Properties predicted by machine learning (not simulated directly)

When CaScGaZrO6 in P2_1/c is calculated with ML-HSE06 hybrid DFT, the estimated band gap is 5.87 eV. When Ni5Nb3Si2 in Cmcm is calculated with ML-HSE06 hybrid DFT, the estimated band gap is 0.00 eV. We ran ML-HSE06 hybrid DFT on GdMoN2 in P63/mmc and found that its estimated band gap is 0.00 eV. When Al2WMoO4Cl8 in C2/m is calculated with ML-HSE06 hybrid DFT, the estimated band gap is 1.95 eV. We ran ML-HSE06 hybrid DFT on Al2Sn2Se5 in C2/m and found that its estimated band gap is 0.86 eV. We ran ML-HSE06 hybrid DFT on Ba2CoSb2 in Pnma and found that its estimated band gap is 0.88 eV. When Cs2PoI4Cl2 in I4/mmm is calculated with ML-HSE06 hybrid DFT, the estimated band gap is 2.46 eV. We ran ML-DD-RSH-CAM with spin-orbit coupling on Sb3Os3SeO2 in Pbca and found that its estimated band gap is 1.08 eV.